# Learned estimates of DFT results (not simulated directly)

compound  symmetry  theory  bulk modulus [GPa]
monoclinic Ca₃AsP  P2₁/c, monoclinic  ML-r2SCAN+rVV10  47.1